Surrogate-model predictions

| formula | functional | remark | result |
|---|---|---|---|
| Pt(100) [Fm-3m]/Cs2TeBr6(111) [Fm-3m] stack | surrogate r2SCAN+rVV10 | this method failed a lab check: work of separation | interface separation energy 0.71 J/m2 |
| TaNi3(001) [Pmmn]/PtGe(101) [Pnma] stack | surrogate r2SCAN+rVV10 | - | interface separation energy 3.63 J/m2 |
| Si(100) [Fd-3m]/InGaN2(010) [Pmc2_1] [wurtzite (10-10)] stack | surrogate r2SCAN+rVV10 | - | interface separation energy 2.15 J/m2 |
| Ir(110) [Fm-3m]/TiAl3(101) [I4/mmm] stack | surrogate r2SCAN+rVV10 | - | interface separation energy 5.29 J/m2 |
| Bi3Se4(0001) [R-3m]/CuAu3(111) [Pm-3m] stack | surrogate r2SCAN+rVV10 | - | interface separation energy 0.74 J/m2 |
| Ti(0001) [P6_3/mmc]/Cu2SnS3(010) [Cc] stack | surrogate r2SCAN+rVV10 | this method failed a lab check: work of separation | interface separation energy 3.47 J/m2 |
| SrAl4O7(001) [C2/c]/KHgF3(110) [Pm-3m] stack | surrogate r2SCAN+rVV10 | - | interface separation energy 2.18 J/m2 |
| Ir(100) [Fm-3m]/BaCu2O2(001) [I4_1/amd] stack | surrogate r2SCAN+rVV10 | this method failed a lab check: work of separation | interface separation energy 1.84 J/m2 |
| Pm-3m NdCd(100) on I-43d Cu15Si4(110) | surrogate r2SCAN+rVV10 | - | interface separation energy 2.86 J/m2 |
| Sr(111) in contact with ZrN(110) (rock salt structure) | surrogate r2SCAN+rVV10 | this method has passed no lab check, and failed one on pairs that react | work of interfacial separation per unit area 1.94 J/m2 |
| MoN(11-20) [P6_3mc]/TiAl(101) [P4/mmm] stack | surrogate r2SCAN+rVV10 | - | interface separation energy 4.84 J/m2 |
| Pbam PbZrO3(001) on P4/nmm AcOCl(001) | surrogate r2SCAN+rVV10 | - | interface separation energy 0.81 J/m2 |
| Cu2CdGeSe4(103) [I-42m]/CsCl(110) [Pm-3m] stack | surrogate r2SCAN+rVV10 | - | interface separation energy 0.31 J/m2 |
| Zr(0001) [P6_3/mmc]/TmOI(001) [P4/nmm] stack | surrogate r2SCAN+rVV10 | this method failed a lab check: work of separation | interface separation energy 0.98 J/m2 |
| I4/mmm TiGa3(112) on P63/mcm Ta5N6(10-10) | surrogate r2SCAN+rVV10 | - | interface separation energy 3.55 J/m2 |
| YSi2(001) [I4_1/amd]/YScO3(001) [Pnma] stack | surrogate r2SCAN+rVV10 | this method failed a lab check: work of separation | interface separation energy 1.27 J/m2 |
| TiGa3(101) [I4/mmm]/Nb3Te(100) [Pm-3n] stack | surrogate r2SCAN+rVV10 | - | interface separation energy 3.37 J/m2 |
| Ti3Se4(10-10) [P6_3/m]/RuAl(111) [Pm-3m] stack | surrogate r2SCAN+rVV10 | - | interface separation energy 3.33 J/m2 |
| P6/mmm CoSn(10-10) on Fddd TiSi2(111) | surrogate r2SCAN+rVV10 | - | interface separation energy 2.78 J/m2 |
| Pb(100) [Fm-3m]/Zr3Al3C5(0001) [P6_3/mmc] stack | surrogate r2SCAN+rVV10 | - | interface separation energy 1.54 J/m2 |
| WS2(0001) [P6_3/mmc]/ScF3(110) [Pm-3m] stack | surrogate r2SCAN+rVV10 | - | interface separation energy 0.19 J/m2 |
| CsPbF3(100) [Pm-3m]/CdZnTe2(100) [P-4m2] [zincblende (110)] stack | surrogate r2SCAN+rVV10 | - | interface separation energy 0.25 J/m2 |
| P63/mmc MoTe2(0001) on Immm Sr2PdO3(101) | surrogate r2SCAN+rVV10 | - | interface separation energy 0.53 J/m2 |
| Rh(100) [Fm-3m]/PrMg(110) [Pm-3m] stack | surrogate r2SCAN+rVV10 | - | interface separation energy 4.19 J/m2 |
| I4/mmm Pa(101) on P63/mmc Mo2GaC(10-12) | surrogate r2SCAN+rVV10 | - | interface separation energy 4.43 J/m2 |
| TaN(10-10) [P-6m2]/GaN(100) [F-43m] stack | surrogate r2SCAN+rVV10 | this method failed a lab check: work of separation | interface separation energy 1.87 J/m2 |
| ScBO3(10-11) [R-3c]/ScNbO4(010) [P2/c] stack | surrogate r2SCAN+rVV10 | - | interface separation energy 1.26 J/m2 |
| RbTmO2(0001) [R-3m]/LaYO3(100) [Pnma] stack | surrogate r2SCAN+rVV10 | - | interface separation energy 0.26 J/m2 |
| Nb3Pt(100) [Pm-3n]/Na4OI2(001) [I4/mmm] stack | surrogate r2SCAN+rVV10 | this method failed a lab check: work of separation | interface separation energy 0.64 J/m2 |
| Sr(10-10) [P6_3/mmc]/Mo2N(001) [I4_1/amd] stack | surrogate r2SCAN+rVV10 | - | interface separation energy 1.72 J/m2 |
| I41/amd WB(112) on Pm-3m MgPd(110) | surrogate r2SCAN+rVV10 | - | interface separation energy 2.83 J/m2 |
| P4/nmm TaMoN(001) on F-43m ZnTe(100) | surrogate r2SCAN+rVV10 | this method failed a lab check: work of separation | interface separation energy 1.02 J/m2 |